Machine-learning estimates, not calculations

wurtzite AlN (P6$_{3}$mc), complex of Y substituting for Al and As substituting for Al (Y$_{\mathrm{Al}}$–As$_{\mathrm{Al}}$) by ML-hybrid DFT (HSE06) (remark: shallow levels aren't counted) => transition level above valence band (0/-2) 4.86 eV
4H-SiC (P6$_{3}$mc), complex of Be in an interstitial position and In substituting for Si (Be$_{\mathrm{i}}$–In$_{\mathrm{Si}}$) by surrogate hybrid DFT (HSE06) => binding energy (positive if they attract) (In_Si(-1) + Be_i(0) → In_Si–Be_i(-1)) 0.24 eV
zinc-blende GaAs, complex of Co in an interstitial position and Sc substituting for Ga (Co$_{\mathrm{i}}$–Sc$_{\mathrm{Ga}}$) by estimated hybrid DFT (HSE06) => binding energy (positive if they attract) (between neutral defects) 0.15 eV
HfZrO4 (Pc), Mn migration by the interstitial mechanism, ordered ferroelectric, charge +2 by ML-DFT (r2SCAN) => migration barrier 2.42 eV
rutile GeO$_{2}$, complex of Nb substituting for Ge and As substituting for O (Nb$_{\mathrm{Ge}}$–As$_{\mathrm{O}}$) by estimated hybrid DFT (HSE06) => binding energy (positive if they attract) (As_O(+3) + Nb_Ge(+1) → As_O–Nb_Ge(+4)) -0.65 eV
HfO2 (Pca21), Fe migration by the interstitial mechanism, polar orthorhombic, charge +2 by ML-estimated hybrid DFT (HSE06) => migration barrier 2.68 eV
diamond cubic Si, complex of Na in an interstitial position and Na in an interstitial position (Na$_{\mathrm{i}}$–Na$_{\mathrm{i}}$) by ML-predicted hybrid DFT (HSE06) => binding energy (positive if they attract) (between neutral defects) -0.03 eV
WSe$_{2}$ (P6$_{3}$/mmc), In diffusing interstitially, bulk 2H, q = +3 by ML-estimated DFT (r2SCAN) => migration barrier 1.39 eV
cubic Sc$_{2}$O$_{3}$ (Ia-3), complex of Co in an interstitial position and W substituting for Sc (Co$_{\mathrm{i}}$–W$_{\mathrm{Sc}}$) by estimated hybrid DFT (HSE06) (remark: shallow levels aren't counted) => transition level above valence band (+3/+2) 2.7 eV
zinc-blende ZnS (F-43m), In on Zn's site next to Sc on Zn's site by estimated hybrid DFT (HSE06) => binding energy (positive if they attract) (In_Zn(+1) + Sc_Zn(0) → In_Zn–Sc_Zn(+1)) 0.15 eV
hexagonal BN, complex of Ti substituting for B and S substituting for N (Ti$_{\mathrm{B}}$–S$_{\mathrm{N}}$) by ML-estimated hybrid DFT (HSE06) (remark: shallow levels aren't counted) => transition level below conduction band (+2/+1) 4.29 eV
corundum (Al$_{2}$O$_{3}$), complex of Cl in an interstitial position and Mg substituting for Al (Cl$_{\mathrm{i}}$–Mg$_{\mathrm{Al}}$) by surrogate hybrid DFT (HSE06) => binding energy (positive if they attract) (Mg_Al(-1) + Cl_i(-1) → Mg_Al–Cl_i(-2)) 0.08 eV
zinc-blende GaP (F-43m), vacancy of Ga next to interstitial Li by estimated hybrid DFT (HSE06) (remark: shallow levels aren't counted) => transition level above valence band (0/-1) 0.31 eV
monoclinic ZrO2 (P21/c), As on O's site next to Si on Zr's site by estimated hybrid DFT (HSE06) => binding energy (positive if they attract) (As_O(+7) + Si_Zr(0) → As_O–Si_Zr(+7)) 2.49 eV
low quartz (SiO$_{2}$), complex of Sc substituting for Si and Mg substituting for Si (Sc$_{\mathrm{Si}}$–Mg$_{\mathrm{Si}}$) by ML-predicted hybrid DFT (HSE06) => binding energy (positive if they attract) (Fermi level at the valence band's top) 1.71 eV
TiN (Fm-3m), vacancy-mediated K diffusion on the Ti sublattice, rock-salt by ML-estimated DFT (r2SCAN) => migration barrier 3.77 eV
B1 MgO, complex of Fe substituting for Mg and Cu substituting for Mg (Fe$_{\mathrm{Mg}}$–Cu$_{\mathrm{Mg}}$) by ML-estimated hybrid DFT (HSE06) => binding energy (positive if they attract) (Cu_Mg(-1) + Fe_Mg(0) → Cu_Mg–Fe_Mg(-1)) 0.26 eV
diamond-cubic Ge (Fd-3m), complex of substitutional Be and substitutional Al (Be$_{\mathrm{Ge}}$–Al$_{\mathrm{Ge}}$) by estimated hybrid DFT (HSE06) (remark: shallow levels aren't counted) => transition level above valence band (-2/-3) 0.41 eV
BeO (P6$_{3}$mc), vacancy-mediated C diffusion on the O sublattice, wurtzite, q = -2 by ML-predicted DFT (r2SCAN) => migration barrier 5.19 eV
Si$_{2}$N$_{2}$O (Cmc2$_{1}$), Ti diffusing interstitially, orthorhombic, q = +3 by ML-estimated DFT (r2SCAN) => migration barrier 1.04 eV
hexagonal GaN, complex of S substituting for N and La substituting for Ga (S$_{\mathrm{N}}$–La$_{\mathrm{Ga}}$) by ML-estimated hybrid DFT (HSE06) => binding energy (positive if they attract) (between neutral defects) -0.11 eV
rutile SnO2 (P42/mnm), Ca on Sn's site next to Sc on Sn's site by estimated hybrid DFT (HSE06) (remark: shallow levels aren't counted) => transition level above valence band (+1/0) 0.54 eV
bixbyite In$_{2}$O$_{3}$ (Ia-3), complex of H in an interstitial position and B substituting for In (H$_{\mathrm{i}}$–B$_{\mathrm{In}}$) by surrogate hybrid DFT (HSE06) => binding energy (positive if they attract) (between neutral defects) 0.89 eV
beta-Si$_{3}$N$_{4}$, complex of vanadium in an interstitial position and Zn substituting for Si by ML-estimated hybrid DFT (HSE06) (remark: shallow levels aren't counted) => transition level above valence band (-1/-2) 5.11 eV